Machine-learning estimates, not calculations

trigonal Pr₂O₃(0001)/AgI(110); surrogate r2SCAN+rVV10; interface separation energy 0.37 J m-2
Ta₂Si(112)/Nb(110); surrogate r2SCAN+rVV10; interface separation energy 4.44 J m-2
RuAl(111)/CuBSe₂(110); surrogate r2SCAN+rVV10 (remark: this method failed a lab check: work of separation); interface separation energy 2.32 J m-2
rhombohedral BaTiO₃(112̄0)/YScO₃(001); surrogate r2SCAN+rVV10; interface separation energy 2.72 J m-2
YPO₄(110)/ScPO₄(110); surrogate r2SCAN+rVV10; interface separation energy 1.05 J m-2
P63/mmc Nb4AlC3(0001) on P21/c Co2Al9(101); surrogate r2SCAN+rVV10; interface separation energy 4.17 J m-2
NiGe(101)/Zr₃AlN(021); surrogate r2SCAN+rVV10; interface separation energy 4 J m-2
LaPb₃(111)/Na(111); surrogate r2SCAN+rVV10; interface separation energy 0.78 J m-2
YSb(100)/P(010); surrogate r2SCAN+rVV10 (remark: this method failed a lab check: work of separation); interface separation energy 0.55 J m-2
Ni₃Si(111)/Ba₂CaWO₆(001); surrogate r2SCAN+rVV10 (remark: this method failed a lab check: work of separation); interface separation energy 1.39 J m-2
LiTl(111)/Sr₂PdO₃(001); surrogate r2SCAN+rVV10 (remark: this method failed a lab check: work of separation); interface separation energy 1.24 J m-2
Sr(001) bonded to TaSi₂(101̄1); surrogate r2SCAN+rVV10 (remark: this method has passed no lab check, and failed one on pairs that react); work of interfacial separation per unit area 1.89 J m-2